Neural-network predictions for materials that may not exist (not simulated directly)

When a (114)-oriented InGe5AuSe6S2 surface (space group I-4, no. 82) is calculated with ML-DFT (r2SCAN), the surface energy per unit area is 0.26 J/m^2. When Lu6Sn4O17 (space group P2/c) is calculated with ML-DFT (r2SCAN) (remark: without LO-TO splitting), the highest Γ-point phonon frequency is 747 cm-1. When Mo diffusion via vacancies in MoB2 (molybdenum diboride) (space group P63/mmc, no. 194) (path: the easiest) is calculated with ML-r2SCAN on a learned potential's paths, the migration barrier is 3.65 eV. We ran ML-r2SCAN+rVV10 on the Ni_Ta + Ta_Ni antisite pair in Ta2NiSe7 (space group C2/m, no. 12) (charge: 0) and found that its formation energy of a close antisite pair is 1.66 eV. We ran ML-DFT (r2SCAN) on Sc4CuGa (space group C2/m, no. 12) and found that its ΔHf is -0.30 eV atom⁻¹. We ran ML-r2SCAN+rVV10 on La2ZnTe (space group Cmcm) and found that its ΔHf is -1.07 eV atom⁻¹. We ran ML-DFT (r2SCAN) on a (021)-oriented CoLa2 surface (space group Cmcm, no. 63) and found that its work function φ is 2.58 eV. When Al2Si2O7 (space group P21/m) is calculated with ML-DFT (r2SCAN), the r2SCAN-BTE orientationally averaged lattice thermal conductivity at 300 K in the isotopically pure limit is 21.0 W m⁻¹ K⁻¹. We ran ML-r2SCAN+D3 on amorphous S-As-Ge-Se (30 at.% As, 14 at.% Ge and 12 at.% Se, balance S) (remark: a learned potential made the glass) and found that its estimated bandgap energy with band tails omitted is 2.01 eV. We ran an ML model of a learned potential on amorphous Sr-doped MgO (13 cation % Sr) and found that its specific mass is 3.21 g/cm^3. When Ni2Ga3 on ZnO(10-10) is calculated with ML-r2SCAN with HSE06 band edges (remark: this method failed a lab check), the Schottky barrier height for electrons is 0.02 eV. When Mg2PbGeS4 (space group Ama2, no. 40) is calculated with ML-hybrid DFT (HSE06), the electronic contribution to the dielectric constant is 6.55. When Rh(110) on a BeF2(10-10) substrate is calculated with ML-r2SCAN+rVV10 with HSE06 band edges (remark: this method failed a lab check), the Schottky barrier height for electrons is 4.14 eV. When Ru and Ni on each other's sites in Co2NiRuAl4 (space group R-3m) (charge: 0) is calculated with ML-DFT (r2SCAN), the formation energy of a close antisite pair is 0.02 eV. When Mg6Cd2Ga3Ag3S16 (space group P1, no. 1) is calculated with ML-r2SCAN+rVV10, the r2SCAN-BTE orientationally averaged lattice thermal conductivity at 300 K in the isotopically pure limit is 1.73 W m⁻¹ K⁻¹. When the junction between Zn0.125Cd0.6875Mg0.1875S and GaAs0.25Sb0.75 (substrate: InAs0.4375P0.5625(001)) is calculated with ML-HSE06 + SOC (remark: this method failed a lab check), the valence-band edge of the first layer above that of the second layer is -1.92 eV.